Machine-learning estimates, not calculations

When P63/mmc Nb4AlC3(0001) on Pnma YCrO3(110) is calculated with surrogate r2SCAN+rVV10 (remark: this method failed a lab check: work of separation), the work of separation is 2.7 J/m².
When Gd2BiO2(101) covered by TiC(100) is calculated with surrogate r2SCAN+rVV10, the work of separation is 1.69 J/m².